Fm-3m Ag(111) on Pbam Pb3O4(100) by ML-r²SCAN+rVV10 with HSE06 band edges (remark: this method failed a lab check) => E_c − E_F at the interface 0.08 eV
film of CsCl-type TmTl (100) on cubic C (100) by ML-r²SCAN+rVV10 with HSE06 band edges (remark: this method failed a lab check; 4f levels left out) => E_c − E_F at the interface 4.31 eV
film of fcc Rh (111) on cubic Li2Se (111) by ML-r²SCAN+rVV10 with HSE06 band edges (remark: this method failed a lab check) => E_c − E_F at the interface 1.34 eV
I4/mmm In(110) on Imma NiFe2O4(100) [spinel (110)] by ML-r²SCAN+rVV10 with HSE06 band edges (remark: this method failed a lab check) => E_c − E_F at the interface 0.96 eV
Im-3m Nb(110) on P21/m TiS3(001) by ML-r²SCAN+rVV10 with HSE06 band edges (remark: this method failed a lab check) => E_c − E_F at the interface 0.01 eV
film of trigonal Ag2F (10-10) on tetragonal K2HgO2 (001) by ML-r²SCAN+rVV10 with HSE06 band edges (remark: this method failed a lab check) => E_c − E_F at the interface 2.05 eV
film of MAX-phase Ti2AlN (0001) on cubic CdSe (111)A, lattice match 4 by ML-r²SCAN+rVV10 with HSE06 band edges (remark: this method failed a lab check) => E_c − E_F at the interface -0.14 eV
Fm-3m Cu(100) on I41/amd HfSiO4(101) by ML-r²SCAN+rVV10 with HSE06 band edges (remark: this method failed a lab check) => E_c − E_F at the interface 3.72 eV
film of tetragonal CoPt (001) on cubic Si (111) by ML-r²SCAN+rVV10 with HSE06 band edges (remark: this method failed a lab check) => E_c − E_F at the interface 0.54 eV
film of cubic TiN (100) on tetragonal AgGaS2 (101) by ML-r²SCAN+rVV10 with HSE06 band edges (remark: this method failed a lab check) => E_c − E_F at the interface 0.64 eV
film of bcc K (100) on cubic NaBr (100) by ML-r²SCAN+rVV10 with HSE06 band edges (remark: this method failed a lab check) => E_c − E_F at the interface 0.27 eV
film of cubic ScS (100) on CsCl-type TlCl (110), lattice match 2 by ML-r²SCAN+rVV10 with HSE06 band edges (remark: this method failed a lab check) => E_c − E_F at the interface -0.49 eV
film of MAX-phase Zr2InN (0001) on orthorhombic PbO (100) by ML-r²SCAN+rVV10 with HSE06 band edges (remark: this method failed a lab check) => E_c − E_F at the interface 0.50 eV
film of rhombohedral PdCoO2 (01-12) on hexagonal MoS2 (0001) by ML-r²SCAN+rVV10 with HSE06 band edges (remark: this method failed a lab check) => E_c − E_F at the interface 0.57 eV
film of cubic LaSe (100) on tetragonal Sr3Ti2O7 (001) by ML-r²SCAN+rVV10 with HSE06 band edges (remark: this method failed a lab check) => E_c − E_F at the interface 0.06 eV
film of CsCl-type SmRh (110) on cubic ZnSe (110) by ML-r²SCAN+rVV10 with HSE06 band edges (remark: this method failed a lab check; 4f levels left out) => E_c − E_F at the interface 0.51 eV
P63/mmc Er(0001) on P-4m2 AlInP2(100) [zincblende (110)] by ML-r²SCAN+rVV10 with HSE06 band edges (remark: this method failed a lab check; 4f levels left out) => E_c − E_F at the interface 0.92 eV
film of MAX-phase Zr2InN (0001) on monoclinic Te2O5 (10-1) by ML-r²SCAN+rVV10 with HSE06 band edges (remark: this method failed a lab check) => E_c − E_F at the interface 0.59 eV
Fm-3m Al(100) on P21/c Ba3As14(010) by ML-r²SCAN+rVV10 with HSE06 band edges (remark: this method failed a lab check) => E_c − E_F at the interface 0.78 eV
film of hexagonal NbN (10-10) on orthorhombic antiperovskite Sr3SiO (100) by ML-r²SCAN+rVV10 with HSE06 band edges (remark: this method failed a lab check) => E_c − E_F at the interface 0.87 eV
film of cubic LaPt2 (100) on orthorhombic SrSnO3 (010) by ML-r²SCAN+rVV10 with HSE06 band edges (remark: this method failed a lab check) => E_c − E_F at the interface -0.06 eV
film of trigonal Ta2C (0001) on β-ZrMo2O8 (20-1) by ML-r²SCAN+rVV10 with HSE06 band edges (remark: this method failed a lab check) => E_c − E_F at the interface 0.44 eV
P-6m2 LiPd(10-10) on Pnma PbCl2(101), fit 2 by ML-r²SCAN+rVV10 with HSE06 band edges (remark: this method failed a lab check) => E_c − E_F at the interface 1.05 eV
film of hexagonal TaSi2 (10-11) on orthorhombic Mg2SiO4 (100) by ML-r²SCAN+rVV10 with HSE06 band edges (remark: this method failed a lab check) => E_c − E_F at the interface 2.87 eV
film of L21 Co2FeAl (111) on monoclinic Nb2O5 (001) by ML-r²SCAN+rVV10 with HSE06 band edges (remark: this method failed a lab check) => E_c − E_F at the interface 0.41 eV
film of fcc Ni (110) on monoclinic YTaO4 (11-1) by ML-r²SCAN+rVV10 with HSE06 band edges (remark: this method failed a lab check) => E_c − E_F at the interface 1.59 eV
film of rhombohedral PdCoO2 (0001) on TiO2 (101) [P4_2/mnm], lattice match 2 by ML-r²SCAN+rVV10 with HSE06 band edges (remark: this method failed a lab check) => E_c − E_F at the interface 0.92 eV
film of β′-NbRu (101) on CdGeN2 (01-12) [R-3m] by ML-r²SCAN+rVV10 with HSE06 band edges (remark: this method failed a lab check) => E_c − E_F at the interface -0.11 eV
P-6m2 WN(10-10) on Fm-3m CdF2(111), fit 3 by ML-r²SCAN+rVV10 with HSE06 band edges (remark: this method failed a lab check) => E_c − E_F at the interface 0.37 eV
film of rock-salt InTe (111) on rhombohedral BaTiO3 (11-20) by ML-r²SCAN+rVV10 with HSE06 band edges (remark: this method failed a lab check) => E_c − E_F at the interface 0.35 eV
film of fcc Au (110) on tetragonal ZnGa2Se4 (100) by ML-r²SCAN+rVV10 with HSE06 band edges (remark: this method failed a lab check) => E_c − E_F at the interface 1.29 eV
Pm-3m LuMg(100) on P4mm PbTiO3(210) by ML-r²SCAN+rVV10 with HSE06 band edges (remark: this method failed a lab check) => E_c − E_F at the interface 0.28 eV